Surrogate-model predictions

Within ML-predicted r2SCAN+rVV10, P4/nmm SrHCl(001) on P-4m2 AlGaAs2(100) [zincblende (110)] is found to have a work of separation of 0.2 J/m². Fd-3m MgCu2(110) on P3121 GaAsO4(01-12) was studied in ML-predicted r2SCAN+rVV10 (remark: this method failed a lab check: work of separation), where its work of separation equals 1.91 J/m². Os(0001) on V-ended V2AlC(0001) (211 MAX structure) was studied in ML-predicted r2SCAN+rVV10 (remark: this method has passed no lab check, and failed one on pairs that react), where its work of separation equals 6.23 J/m². Within ML-predicted r2SCAN+rVV10, Pm-3m Pd3Sn(100) on top of Fm-3m praseodymium nitride (100) (remark: this method failed a lab check: work of separation) is found to have a work of separation of 2.09 J/m².